## silver magnesium indium selenide (AgMgInSe3) (Cm)
ML-r²SCAN and r²SCAN+rVV10 results
electronic permittivity: 6.4